Estimates, from a fitted model

ML-estimated band gap [eV]:
Al₁₀CuO₁₆, 4.26
Si₀.₆Ca₀.₄S, 2.56
Sb₁.₉₈S₇Cu₂As₀.₀₂, 1.30
BaNaCo5O9 (P21/c), 1.06
Eu₀.₀₅₇Sn₀.₈₉₃In₀.₀₄Ga₀.₀₄Te, 0.39
Sr₂GeB₂O₇, 5.57
Fe1.9Cu0.1O3, 2.20
Zn2Sb0.9P0.1N3, 1.87
Mo₀.₁₆As₀.₈₄Se₂, 1.43
Cs₂CoSe₂, 2.14
Cd₀.₉₇Hg₀.₀₃Te, 1.34
RbSbSn, 0.50
Pr₂Cd₃Fe₆Sb₂O₂₀, 1.89
Cu₂CdGe₀.₂₆Sn₀.₇₄Se₄, 0.98
RbTiCl₃, 1.97
CdIn₄Sb₄S, 0.36
F₃N, 9.68
La₃InSi₀.₄₇Ge₀.₀₃O₇, 4.80
Ba5In4S7O4, 2.81
ZnCu3Ti4O12, 1.84
Rb₀.₇₅K₀.₂₅EuO₂, 3.46
Ga₈Bi₂S₁₅, 2.37
Nb₂CuMnS₁₀, 1.05
Rb₉Ce₂Sb₃As₂, 0.91